Task: estimate the ML model of the study of a defect (r2SCAN+rVV10, against HSE06's band edges, with one trapped carrier's self-interaction removed) result for a Si atom occupying an Al lattice site (Si(Al)) in orthorhombic AlSeI (Pnma, #62) (remark: further charges may be stable).
Answer: mid-gap defect formation energy in the most favourable chemical-potential limit 1.12 eV

Q: What does ML-r2SCAN+rVV10 give for melt-quenched amorphous In–Mg–Si–O (26.8 at.% In, 10.3 at.% Mg, 4.1 at.% Si and 58.8 at.% O) (remark: a learned potential made the glass)?
A: The energy of formation is -2.15 eV atom⁻¹.

Task: estimate the ML-r2SCAN with HSE06's shift result for amorphous Al47Sr34Mg19 oxide (remark: a learned potential made the glass; this method failed a lab check).
Answer: predicted Tauc bandgap E_g 4.90 eV

Q: What does ML-r2SCAN+D3 give for melt-quenched amorphous AsS (atomic ratio As:S = 16:84) (remark: a learned potential made the glass)?
A: The ΔE_f is 0.02 eV atom⁻¹.

Q: What does ML-r2SCAN+rVV10 give for tetragonal Sr₂Pd₄AuSb₃ (P4̄m2, #115)?
A: The predicted energy gap is 0.00 eV.

Task: estimate the ML-HSE result for Pb15C16GeO48 (Imm2).
Answer: heat of formation -1.32 eV atom⁻¹

Q: What does ML-HSEsol give for orthorhombic Rb₂ThCl₄F₂ (Pna2₁, #33)?
A: The predicted energy gap is 6.59 eV.

Task: estimate the ML-GGA-PBEsol result for trigonal Bi₃Si₂₆ (P3̄m1, #164).
Answer: predicted energy gap 0.00 eV

Q: What does ML-r2SCAN+rVV10 give for the (11-20) surface of Ra2Eu6Y3AuO12 (P3m1)?
A: The γ_surf is 1.02 J m-2.

Task: estimate the ML-r2SCAN+rVV10 with HSE06 band edges result for cubic AlP(100) covered by trigonal NiTe₂(0001) (remark: this method failed a lab check).
Answer: n-type Schottky barrier height 1.07 eV

Task: estimate the ML-r2SCAN+rVV10 result for W(110) bonded to TaSi₂(112̄1) (remark: this method failed a lab check).
Answer: separation work 4.78 J m-2

Q: What does ML-HSE06 with spin-orbit coupling where it matters, over all directions give for orthorhombic Mg₃Si₂B₂Pb₂O₁₂ (Pnma, #62)?
A: The electron effective mass is 0.86 m_e.

Task: estimate the ML-r²SCAN result for a neutral Al vacancy in YAl7ZnGa3 (Cmmm) (Al-rich).
Answer: formation energy 0.21 eV

Q: What does ML-r²SCAN give for the (112) surface of TaVGa2Si4 (P4/nmm)?
A: The WF is 4.39 eV.

Task: estimate the ML-r²SCAN result for orthorhombic LaTa₂Mn₄Fe₄C₅ (Pmmm, #47).
Answer: G 97 GPa

Task: estimate the ML-r²SCAN result for a (110)-oriented orthorhombic Hf₄GeS₃ surface (Cmmm, #65).
Answer: WF 3.86 eV

Q: What does ML-r²SCAN give for rhombohedral La₂Ni₃Ru (R3̄m, #166)?
A: The predicted energy gap is 0.00 eV.

Task: estimate the ML-r2SCAN and r2SCAN+rVV10 result for tetragonal ordered CdSe₀.₈S₀.₂ (I4̄, #82).
Answer: static dielectric constant 9.7

Q: What does an ML model of a learned potential give for melt-quenched amorphous GeSiSbSe (atomic ratio Ge:Si:Sb:Se = 30:23:22:25)?
A: The ρ_mass is 4.62 g/cc.

Q: What does ML-r2SCAN with HSE06 band edges give for a ScAu/6H-SiC(0001) Schottky junction (remark: this method failed a lab check)?
A: The n-type Schottky barrier height is 1.23 eV.

Q: What does an ML model of a dielectric-dependent hybrid with spin–orbit coupling give for the junction between NaTaO₃ and LaGa₀.₅Al₀.₅O₃, (001) orientation, at the in-plane lattice constant of LaInO₃ (remark: this method failed a lab check)?
A: The CBO (LaAl₀.₅Ga₀.₅O₃ − NaTaO₃) is 1.26 eV.

Task: estimate the ML-r2SCAN+D4 result for monoclinic Pt₂GaGeSe₈ (C2/m, #12).
Answer: G 25.7 GPa

Q: What does ML-r2SCAN with HSE06's shift give for amorphous Ni72Bi28 oxide (remark: a learned potential made the glass; this method failed a lab check)?
A: The predicted Tauc bandgap E_g is 3.23 eV.

Task: estimate the ML model of the study of a defect (r2SCAN, against HSE06's band edges) result for a Mg atom occupying an Al lattice site (Mg(Al)) in cubic ordered AlSb₀.₁₂₅As₀.₈₇₅ (F4̄3m, #216) (remark: further charges may be stable).
Answer: mid-gap defect formation energy in the most favourable chemical-potential limit 0.77 eV